Machine-learning estimates, not calculations

{"compound": "bixbyite In2O3", "system": "interstitial Be paired with a Cl interstitial", "method": "surrogate HSE06", "binding energy (positive if they attract) (Be_i(+2) + Cl_i(+1) → Be_i–Cl_i(+3)) [eV]": -0.44}